# Estimates from a network trained on simulations for materials that may not exist (not calculations)

## Ca3Pd (space group P63/mmc), (0001) surface
ML-r²SCAN results
E_surf: 0.48 J/m2

## glassy antimony-selenium-sulfur (18 at.% Sb, 76 at.% Se and 6 at.% S)
ML-r²SCAN+rVV10 results
remark: a learned potential made the glass
modulus of elasticity in tension: 15.3 GPa

## hexagonal Ag3V (space group P6_3/mmc)
ML-r²SCAN results
ρ(300 K): 30.4 μΩ-cm

## monoclinic SnMn2ZnO6 (space group P2_1/m)
ML-r²SCAN results
shear elastic modulus: 67 GPa

## P-3m1 Co2AlSi2(11-20) on R-3m Tl2O(0001)
ML-r²SCAN+rVV10 with HSE06 band edges results
remark: this method failed a lab check
electron injection barrier: -0.18 eV

## IrW on a-ZrO2, interfacial oxygen 4.5 nm⁻²
ML-r²SCAN results
remark: a learned potential made the glass
unrelaxed work of adhesion: 3.29 J/m2

## Cu3Au(111) on TiO2(101) (anatase structure)
ML-r²SCAN+rVV10 with HSE06 band edges results
electron injection barrier: 0.17 eV

## ML PdS2 on a Mo(110) electrode
ML-r²SCAN+rVV10 with HSE06 band edges results
remark: this method failed a lab check
electron injection barrier: 1.07 eV

## AlGaSb (87.5% Al)/In0.25Al0.625Ga0.125Sb on a (001) GaSb substrate
ML-HSE06 + SOC results
remark: this method failed a lab check
barrier height for holes going from Al0.875Ga0.125Sb to In0.25Al0.625Ga0.125Sb: -0.20 eV

## melt-quenched amorphous niobium-tantalum-silicon (78 at.% Nb, 12 at.% Ta and 10 at.% Si)
ML-r²SCAN results
remark: a learned potential made the glass; the modulus is about 15% above a fully relaxed glass's
modulus of elasticity in tension: 127 GPa

## orthorhombic Ni2SrP4 (space group Fddd)
ML-r²SCAN results
remark: without LO-TO splitting
top zone-centre optical mode: 447 cm^-1

## Ca2Sb2O7 (space group Cc)
ML-r²SCAN results
electronic part of the relative permittivity at the r²SCAN level: 3.69

## rhombohedral AlZnAgO3 (space group R3m), neutral vacancy on the O sublattice, at the O-rich extreme
ML-r²SCAN results
formation enthalpy: 4.05 eV

## monoclinic PaInBa2S6 (space group P2_1/c), neutral vacancy on the S sublattice, at the S-rich extreme
ML-r²SCAN results
formation enthalpy: 2.88 eV

## ML SnSe on a Mo(110) electrode
ML-r²SCAN+rVV10 results
rigid work of separation: 3.83 J/m2

## monoclinic NH4GdP4O12 (space group C2/c)
ML-r²SCAN results
bulk modulus K: 50.0 GPa

## monoclinic SnInNaTeSe6 (space group C2)
ML-r²SCAN+rVV10 results
shear elastic modulus: 15.8 GPa

## orthorhombic AgCa7 (space group Pmmm)
ML-r²SCAN results
ρ(300 K): 17.5 μΩ-cm

## glassy Ti22.8Sr15.8O61.4
ML-r²SCAN+rVV10 results
remark: a learned potential made the glass
ΔEf: -3.38 eV atom⁻¹

## tetragonal Ga2SrO4 (space group I-42d), (001) surface plane
ML-r²SCAN results
valence band maximum below the vacuum level: 5.46 eV

## orthorhombic HgSnCs4SeO8 (space group Pnma)
ML-HSE results
estimated band gap: 3.73 eV

## a-P2Si2O9 on Ge
ML-r²SCAN with hybrid band edges results
remark: a learned potential made the glass; this method failed a lab check
conduction band offset (P2Si2O9 minus Ge): 4.47 eV

## hexagonal SnS2 (space group P6_3mc), N-on-S substitution
ML-r²SCAN+rVV10 with HSE06 band edges results
remark: further charges may be stable
(−1/0) defect level above the top of the valence band: 1.37 eV

## hexagonal PbAs2O6 (space group P6_3/mcm), (10-11) surface plane
ML-r²SCAN results
E_surf: 0.67 J/m2